Learned estimates of DFT results for known or invented materials (not simulated directly):

Calculations on K2PbAsO4 in P2_1/c, #14 with ML-r2SCAN with spin–orbit coupling yield a valence spin splitting of 0.0 meV. With ML-r2SCAN shifted to the HSE06 gap, we obtain for Na2Ca2CrGaF12 in Pnnm, #58 an onset of direct absorption at 10 per μm of 8.8 eV.